# Estimates from a network trained on simulations for materials that may not exist

With ML-r2SCAN meta-GGA, we obtain for amorphous Co77B16Mo7 (remark: a learned potential made the glass; the modulus is about 15% above a fully relaxed glass's) an elastic modulus of 175 GPa. Calculations on crystalline Nb3ZrC4/a-ZrO2, with 4.5 O/nm² at the interface with ML-r2SCAN meta-GGA (remark: a learned potential made the glass) yield an unrelaxed W_sep of 3.65 J/m². With ML-r2SCAN with HSE06 band edges, we obtain for the Zr5Te4/6H-SiC(000-1) interface (remark: this method failed a lab check) an electron barrier height of 1.10 eV. With ML-r2SCAN meta-GGA, we obtain for a-Hf–Ge–O (28 at.% Hf, 5.3 at.% Ge and 66.7 at.% O) (remark: a learned potential made the glass) a static k value of 17.0. Calculations on Tl(0001) on Ga2O3(010) (β-gallia structure) with ML-r2SCAN+rVV10 with HSE06 band edges yield an electron barrier height of 1.15 eV. Calculations on a-Nb–Ti–Ta–O (12.4 at.% Nb, 11.8 at.% Ti, 6.1 at.% Ta and 69.7 at.% O) with ML-r2SCAN with HSE06's shift (remark: a learned potential made the glass; this method failed a lab check) yield an estimated Tauc-plot optical bandgap of 4.14 eV. Calculations on Sn and Sr on each other's sites in SrSnO2 (space group Pca21) (charge: 0) with ML-r2SCAN meta-GGA yield a formation energy of a close antisite pair of 2.07 eV. With ML-r2SCAN and r2SCAN+rVV10, we obtain for matlockite-type calcium hydride bromide an electronic dielectric constant of 3.71. With ML-r2SCAN+rVV10, we obtain for a-P–Ga–O (25.1 at.% P, 4.8 at.% Ga and 70.1 at.% O) (remark: a learned potential made the glass) an elastic modulus of 54 GPa. With ML-r2SCAN meta-GGA, we obtain for amorphous SiO2/HfO2 with an oxide layer of 75% Sn and 25% Eu (remark: a learned potential made the glass; this method failed a lab check; the HfO2 is largely crystalline) a ΔVT of -0.118 V. Calculations on a-Y–Al–Si–Ta–O (13.3 at.% Y, 11.1 at.% Al, 10.4 at.% Si, 2.2 at.% Ta and 63 at.% O) with ML-r2SCAN meta-GGA (remark: a learned potential made the glass) yield an energy of formation per atom of -3.31 eV per atom. With ML-HSEsol, we obtain for orthorhombic Rb2LiVS4 (space group Fddd) (remark: without LO-TO splitting) a maximum zone-center phonon frequency (no LO-TO splitting) of 539 cm^-1.